To the reader: each result here is what a machine-learned model estimates the named functional would give, not a calculation or measurement. Some random noise has been added.

According to surrogate r2SCAN, the segregation energy (minimum dopant energy over interface sites minus its energy within the semiconductor) for one Cl atom in an interstitial position at the W (bcc)/Si(111) interface (remark: an idealized interface) equals -2.6 eV.
Surrogate r2SCAN segregation energy (final minus initial energy as the dopant leaves the semiconductor interior for the best interface site) for the P-on-Si substitution where ReSi meets SiGe(001) (remark: an idealized interface): about -1.2 eV.
Evaluating the interfacial segregation energy for the Mo_i defect sitting between the Ti2AlC (MAX phase) film and the SiGe(001) surface (remark: an idealized interface) with surrogate r2SCAN gives -3.4 eV.
Q: What is the surrogate r2SCAN interface segregation energy for the Ru/Ge(111) interface with substitutional As on the Ge site (remark: an idealized interface)? A: -1.07 eV.
Estimated segregation energy (dopant energy at the best interface site minus that inside the semiconductor) for the PtIn2/Ge(001) interface with an interstitial Co atom (remark: an idealized interface) (surrogate r2SCAN): -1.6 eV.
For reference, the surrogate r2SCAN segregation energy (minimum dopant energy over interface sites minus its energy within the semiconductor) for one Sc atom in an interstitial position located at the SiGe3(001)/amorphous Tm0.7Al0.3O0.91N0.39 boundary (remark: an idealized interface; a learned potential made the glass) is about -5.48 eV.
